# Learned estimates of DFT results for possibly hypothetical materials (not calculations)

According to ML-DFT (r2SCAN), NaGdPd2F8 in Fmmm has a mh* (DOS) of 7.2 m0.

At the ML-DFT (r2SCAN) level, orthorhombic NbCoAs in Pnma shows a logarithmic derivative of the magnetic moment with respect to volume of 1.92.

According to ML-r2SCAN+rVV10, orthorhombic WO2F2 in Cmcm has a minimum lattice thermal conductivity κ_min of 0.92 W/(m·K).

According to ML-DFT (r2SCAN), tetragonal Nb5Mn4Rh in P4/mmm has an unscreened free-electron (Drude) plasma energy of 3.79 eV.

At the ML-DFT (r2SCAN) level, triclinic SrHf3Ni2Ge6O21 in P-1 shows a refractive index n of 1.89.

At the ML-DFT (r2SCAN) level, orthorhombic Rb2Se in Pmm2 shows a phonon free energy at 1000 K of -600 meV/atom.

According to ML-DFT (r2SCAN), tetragonal CrCuSn3Ge3S2 in P-4m2 has a maximum ρλ over the transport axes of 216 ×10⁻¹⁶ Ω m².

According to ML-DFT (r2SCAN), hexagonal Sr3CaNi12Ge8 in P63/mmc has a reflectance (λ = 650 nm) of 54.7 %.